Machine-learning estimates (not simulated directly)

According to ML-r²SCAN+rVV10, a SrSi$_6$N$_8$(100) (Imm2)/Ti$_8$Se$_3$(20$\bar{1}$) (C2/m) junction (remark: this method failed a lab check) has a work of separation (WoS) of 3.17 J/m^2.
According to ML-HSEsol, ErAl3Rh4O12 [P3] has an ε$_s$ of 13.6.